Approximate values: calculated results with some random noise added.

The value we adopt for the approximate HSE06 (VASP, on a learned potential's structure, coarse mesh) segregation energy per defect of a Σ13(134) Mo grain boundary with O at interstitial site 1 is about -2.78 eV.
Approximate HSE06 puts the transition level below conduction band (+2/+1) for a silicon atom occupying a zirconium lattice site complexed with a niobium atom occupying a zirconium lattice site in m-zirconium(IV) oxide at about 3.86 eV.
The value we adopt for the approximate HSE06 (Ansatz, unrelaxed, k points: 2) shift of the electron barrier of As for Si in the film (site 9, with 6 Ti and 3 Si as neighbours) at a contact of amorphous Ti0.50Si0.50 on Si, sample 1 is 0.0 eV.
As for Ag migration by the vacancy mechanism in Au (Fm-3m, fcc, on Au's site, paired with a vacancy of Au), the solute-vacancy binding energy (positive if they attract) with approximate r2SCAN comes out at 0.03 eV.
Entry for Sb in place of Ge or Si at the interface of Si0.5Ge0.5 on Si(110) (0.6×10¹⁴ per cm²) (remark: the alloy is an ordered stand-in): approximate r2SCAN segregation energy (from the interior of Si) = 0.01 eV.
In approximate HSE06, the shift of the band offsets (Si0.5Ge0.5 less Si) associated with Sn substituting for Ge or Si at the Si0.5Ge0.5/Si(110) heterointerface (areal density 1.19 × 10¹⁴ cm⁻²) (remark: the alloy is an ordered stand-in) is 0.00 eV.
